- Ni12Mg9O2Ge (Cm): ML-r2SCAN meta-GGA estimated bandgap energy 0.00 eV
- Ca3RuInP4 (P2/m): ML-r2SCAN meta-GGA estimated bandgap energy 0.00 eV
- Hf2TiNbN (P4/mmm): ML-r2SCAN meta-GGA estimated bandgap energy 0.00 eV
- amorphous Si97La3 oxynitride with 36% N: ML-HSE06 hybrid DFT (remark: a learned potential made the glass) estimated Eg (with band tails) 4.47 eV
- K0.5Na0.5Ta0.25Nb0.75O3/BaTiO3 heterojunction, pseudomorphic on Sr0.5Pb0.5Hf0.75Ti0.25O3(001): an ML model of a dielectric-dependent hybrid+SOC (remark: this method failed a lab check) Ev(first layer) - Ev(second layer) -0.10 eV
- Y12MnAg5 (Immm), Y vacancy (V_Y) diffusion, path: the easiest: ML-r2SCAN on a learned potential's paths migration energy ΔEm 0.68 eV
- ZnIn2Te4(100)/CdCN2(11-20) heterojunction: ML-r2SCAN+rVV10 with HSE06 band edges Ev(film) - Ev(substrate) -0.33 eV
- antimony telluride (Sb2Te3) (Pmma): ML-r2SCAN+rVV10 rigidity modulus 13.3 GPa
- PdTe2 contact to 1L GeSe: ML-r2SCAN+rVV10 with HSE06 band edges (remark: this method failed a lab check) n-type Schottky barrier height 1.30 eV
- Bi7V8WO32 (P1), at 300 K: ML-r2SCAN meta-GGA phonon thermal conductivity of the isotopically pure crystal 1.51 W/m-K
- Ir3Ta gate electrode on a-HfO2, with 2 interfacial O atoms per nm²: ML-r2SCAN meta-GGA (remark: a learned potential made the glass; this method failed a lab check) EWF 4.60 eV
- Ti(BrO3)4 (I4mm), (001) surface, from the bulk band edges: ML-r2SCAN+rVV10 ionization energy 8.18 eV
- BeSnSb2 (I-42d): ML-r2SCAN meta-GGA (remark: without LO-TO splitting) ω_max(Γ) 494 cm^-1
- Hf3Mg24Al2Te2 (Imm2), (0 3 1) facet: ML-r2SCAN meta-GGA surface formation energy 0.79 J/m²
- ZrTa2Zn (Cmcm): ML-r2SCAN meta-GGA Drude plasma energy ħΩ_p 3.93 eV
- Sc4SbTe3 (Pm-3m): ML-r2SCAN+rVV10 rigidity modulus 37.9 GPa